Machine-learning estimates, not calculations

HfO2 [Pca21], F_i interstitial next to a Ni interstitial / ML-predicted HSE06 (remark: shallow levels aren't counted) / thermodynamic charge transition level (-1/-3) from the valence band 5.45 eV